Estimated by a model fitted to DFT

A Be-for-Zr substitution adjacent to a Sc-for-Zr substitution in zircon (ZrSiO₄) was studied in ML-predicted HSE06 (remark: shallow levels aren't counted), where its transition level above valence band (0/-1) equals 0.9 eV.